A fitted model's guesses (not first-principles results):

When a-In19Ge39Se29S13 (at.%) is calculated with ML-r2SCAN+rVV10 (remark: a learned potential made the glass), the Young's modulus is 42 GPa.
When Re3W/a-HfSiO4 is calculated with ML-r2SCAN (remark: a learned potential made the glass), the work per unit area to separate the interface without relaxation is 1.7 J/m2.
We ran ML-r2SCAN on amorphous SiO2/HfO2 with a mixed-oxide dipole layer (75% Ba, 25% Ho) (remark: a learned potential made the glass; this method failed a lab check; the HfO2 is largely crystalline) and found that its gate threshold voltage shift is -1.15 V.
We ran ML-r2SCAN on the (211) facet of HfFeSi4 (space group P4/mmm) and found that its workfunction is 4.5 eV.
We ran ML-r2SCAN on a-In24Ge16Se60 (at.%) (remark: a learned potential made the glass) and found that its dielectric constant κ (static) is 16.
When MgAgGa4 (space group P2/m) is calculated with ML-r2SCAN, the formation energy from the elements is 0.0 eV per atom.
We ran ML-r2SCAN+rVV10 on Pd4Bi3Cu (space group I-42m) and found that its predicted E_g is 0.0 eV.
We ran ML-PBEsol on K4NaCe3S8 (space group R-3m) and found that its room-temperature resistivity is 147 μΩ-cm.
We ran ML-r2SCAN+rVV10 on a neutral vacancy on the sulfur sublattice (V_S) in Ba2BeS3 (space group Pnma) (sulfur-rich environment) and found that its ΔE_f is 4.5 eV.
When a-Be0.8Ta0.2O1.11N0.12 on 4H-SiC is calculated with ML-r2SCAN with hybrid band edges (remark: a learned potential made the glass; this method failed a lab check), the electron tunneling barrier is 0.8 eV.
When Li7CuSi4O12 (space group P1) is calculated with ML-HSE06, the predicted E_g is 4.1 eV.
When the junction between Al0.6875Ga0.3125As0.375P0.625 and In0.125Al0.875As grown on In0.25Al0.75As(001) is calculated with ML-HSE06 + SOC (remark: this method failed a lab check), the ΔE_v (first layer relative to the second layer) is 0.0 eV.
When P21/m ZrTe3(001) on P42/mnm GeO2(100) is calculated with ML-r2SCAN+rVV10 with HSE06 band edges (remark: this method failed a lab check), the E_c − E_F at the interface is 0.0 eV.
When the junction between calcium stannate and Sr0.5Pb0.5Sn0.5Ti0.5O3 grown on AgNbO3(001) is calculated with an ML model of a dielectric-dependent hybrid + SOC (remark: this method failed a lab check), the ΔE_c (second layer relative to the first layer) is 0.3 eV.
We ran ML-r2SCAN on the (201) facet of RaPtSi (space group P213) and found that its workfunction is 3.0 eV.
When Ba4SrCaTe2O12 (space group Cm) is calculated with ML-r2SCANh (remark: without LO-TO splitting), the ω_max(Γ) is 753 1/cm.
When NaIn3Se3 (space group Pnnm) (temperature: 300) is calculated with ML-r2SCAN+rVV10, the isotope-pure κ_ph at T = 300 K, averaged over directions (BTE, r2SCAN) is 1.3 W/m-K.
We ran ML-r2SCAN+rVV10 with HSE06 band edges on I4/mmm MoSi2(101) on P3221 SiO2(10-10) (remark: this method failed a lab check) and found that its E_c − E_F at the interface is 3.3 eV.
We ran ML-r2SCAN+rVV10 with HSE06 band edges on the zirconium disilicide (021)/thorium oxytelluride (001) contact (remark: this method failed a lab check) and found that its E_c − E_F at the interface is -0.1 eV.
We ran ML-HSE06 on La2PbTe2 (space group I4/mmm) and found that its predicted E_g is 0.0 eV.
We ran ML-r2SCAN on the (211) facet of V3Bi (space group Pm-3n) and found that its surface energy per unit area is 1.7 J/m2.
When a vacancy on the germanium sublattice (V_Ge) in ordered Ge0.5Si0.5 (space group F-43m) (Δμ at the growth limit of lowest defect ΔH_f) is calculated with ML-r2SCAN with HSE06 band edges (remark: further charges may be stable), the formation energy with the Fermi level at midgap is 3.4 eV.
When the junction between La0.5Bi0.5ScO3 and strontium titanate grown on PbTiO3(001) is calculated with an ML model of a dielectric-dependent hybrid + SOC (remark: this method failed a lab check), the ΔE_c (second layer relative to the first layer) is -1.0 eV.
We ran ML-r2SCAN+rVV10 on a film of indium monotelluride (110) on magnesium(10-10) (remark: this method failed a lab check) and found that its ideal work of separation is 1.1 J/m2.
When SiGe(110) covered by tantalum nitride is calculated with ML-r2SCAN with HSE06 band edges (remark: this method failed a lab check), the E_c − E_F at the interface is 0.8 eV.
We ran ML-r2SCAN on amorphous SiO2/HfO2 with a mixed-oxide dipole layer (75% Ac, 25% Sc) (remark: a learned potential made the glass; this method failed a lab check; the HfO2 is largely crystalline) and found that its gate threshold voltage shift is -0.52 V.
We ran ML-PBEsol on the (11-20) surface of ThZrN (space group R3m) and found that its surface energy per unit area is 1.6 J/m2.
We ran ML-r2SCAN and r2SCAN+rVV10 on Y2BeZn3Se7 (space group Pmn21) and found that its optical dielectric constant is 6.5.
When La4Zn (space group I4/m) is calculated with ML-r2SCAN, quasi-harmonic to first order, the average linear CTE at 300 K (r2SCAN) is 14 ppm/°C.
When the (001) facet of NbAg2 (space group Fddd) is calculated with ML-r2SCAN, the surface energy per unit area is 1.1 J/m2.
We ran ML-HSE06, on the structure from r2SCAN on ordered Ba0.5Ca0.5O2 (space group P-421c) and found that its ε_∞ (HSE06) is 3.1.
We ran ML-r2SCAN on zirconium dissolved at low concentration in Ti (space group P63/mmc) and found that its ΔH_sol (elemental solute reference) is 0.3 eV.